# Surrogate-model predictions (not first-principles results)

ML-r²SCAN run on Hf₂Sc₁₃ (P1̄), (010) slab finished: adsorption energy of H by r2SCAN = -1.20 eV
ML-RPBE run on Pd₃InS₄ (Pm3̄n), (110) slab finished: adsorption energy of H by RPBE = -0.13 eV
an ML model of the study of adsorption in HSE06 (starting from r2SCAN's structures) run on La2LuB3N6 (P-1), (001) surface finished: adsorption energy of O by HSE06 = 1.07 eV
an ML model of the study of adsorption in HSE06 (starting from r2SCAN's structures) run on Au₄AgPd (C2/m), (401̄) slab finished: adsorption energy of H by HSE06 = -0.17 eV
ML-RPBE run on Ni₃YbB (Pm3̄m), (111) slab finished: adsorption energy of N by RPBE = -0.62 eV
ML-RPBE run on Rh₉Ni₅Co₆Sc₁₀Zr₂ (P3m1), (101̄3) slab finished: adsorption energy of O by RPBE = -2.04 eV
an ML model of the study of adsorption in HSE06 (starting from r2SCAN's structures) run on TaMgYSrO₆ (P1̄), (010) slab finished: adsorption energy of O by HSE06 = 2.17 eV
ML-r²SCAN run on FeRh4Mn5 (P4/mmm), (110) surface finished: adsorption energy of H by r2SCAN = -0.75 eV
ML-r²SCAN run on Si₂YbTaN₄ (P4/mmm), (001) slab finished: adsorption energy of H by r2SCAN = -0.77 eV
ML-RPBE run on Fe₂₀Ti₁₉ (P2/c), (100) slab finished: adsorption energy of OH by RPBE = -1.80 eV
ML-r²SCAN run on ThNi₂La₄Te₈ (C2), (112) slab finished: adsorption energy of Cl by r2SCAN = -2.22 eV
ML-RPBE run on Mg₂MnSi₂SnPd₄ (Fm3̄m), (110) slab finished: adsorption energy of H by RPBE = -0.21 eV
an ML model of the study of adsorption in HSE06+D4 (starting from r2SCAN's structures) run on Ge₃Te₂ (I4/mmm), (001) slab finished: adsorption energy of O by HSE06+D4 = 1.44 eV
an ML model of the study of adsorption in HSE06+D4 (starting from r2SCAN's structures) run on AlCoNb₆ (Pm3̄), (210) slab finished: adsorption energy of H by HSE06+D4 = -1.21 eV
ML-RPBE run on As₅CoS (P4/mmm), (100) slab finished: adsorption energy of O by RPBE = 0.72 eV
ML-r²SCAN run on ordered Hf₀.₅Ti₁.₅Zn (Amm2), (001) slab finished: adsorption energy of F by r2SCAN = -2.85 eV